Within ML-r²SCAN+rVV10, BeNO3F (I2_12_12_1, No. 24) is found to have a heat of formation of -1.46 eV/atom.